Compound, Method, Specific interfacial energy [J m-2]
interface between ScH₂ and Ge (001), ML-r2SCAN meta-GGA, 0.58